# Learned estimates of DFT results

[ML-DFT (LDA)] monoclinic W4C3 (C2/m, #12): shear modulus = 198 GPa